Machine-learning estimates, not calculations

- monoclinic HfZrO$_4$ (#7), selenium–tantalum complex (Se$_{\mathrm{O}}$–Ta$_{\mathrm{Zr}}$), ordered alloy structure: ML-estimated DFT-HSE06 (remark: shallow levels aren't counted) transition level ε(0/−1) measured from the VBM 4.78 eV
- monoclinic ZrO2 (P21/c), Si on Zr's site next to interstitial H: ML-DFT-HSE06 (remark: shallow levels aren't counted) transition level ε(+1/−1) measured from the VBM 3.61 eV
- α-quartz GeO$_2$ (#152), phosphorus–chlorine complex (P$_{\mathrm{Ge}}$–Cl$_{\mathrm{i}}$): estimated DFT-HSE06 binding energy for P$_{\mathrm{Ge}}^{•}$ + Cl$_{\mathrm{i}}$′ -> (P$_{\mathrm{Ge}}$-Cl$_{\mathrm{i}}$)$^{×}$ (isolated defects minus complex) 1.22 eV
- alpha-quartz SiO$_2$, selenium–fluorine complex (Se$_{\mathrm{O}}$–F$_{\mathrm{i}}$): surrogate DFT-HSE06 binding energy for E$_F$ = E$_v$ + E$_g$/2 (isolated defects minus complex) 0.51 eV